# Machine-learning estimates (not first-principles results)

We ran ML-r2SCAN + SOC on Si4H10PdC6N2F4 (No. 5) and found that its linear spin-splitting coefficient for holes is 0.092 eV Å.
We ran ML-r2SCAN + SOC on sodium trititanate (Na2Ti3O7) (No. 11) and found that its linear spin-splitting coefficient for holes is 0.000 eV Å.
When AuCaInS3 (No. 63) is calculated with ML-r2SCAN + SOC, the linear spin-splitting coefficient for holes is 0.000 eV Å.
We ran ML-r2SCAN + SOC on LiHC2O2 (No. 2) and found that its linear spin-splitting coefficient for holes is 0.000 eV Å.
We ran ML-r2SCAN + SOC on Pb4ScNb3O13 (R3m) and found that its linear spin-splitting coefficient for holes is 0.155 eV Å.
We ran ML-r2SCAN + SOC on Hf2TiGa3As3O18 (P-31c) and found that its linear spin-splitting coefficient for holes is 0.000 eV Å.
We ran ML-r2SCAN + SOC on BrCs2N3 (No. 127) and found that its linear spin-splitting coefficient for holes is 0.000 eV Å.
We ran ML-r2SCAN + SOC on O6PbSr4 (No. 18) and found that its linear spin-splitting coefficient for holes is 0.079 eV Å.